# Approximate values from a learned model for materials that may not exist (not simulated directly)

ML-DFT-r2SCAN gives Ca2Rh2Sb(100) surface (space group Fdd2) a workfunction of 3.28 eV. ML-DFT-r2SCAN predicts that the (010) surface of Li2CaZn3 (space group Pca21) has a workfunction of 3.08 eV. ML-DFT-r2SCAN gives the (112) surface of AsRhIr5SnP (space group Imm2) a workfunction of 4.96 eV. ML-DFT-r2SCAN predicts that MnFeRuSi(110) surface (space group F-43m) has a workfunction of 4.67 eV.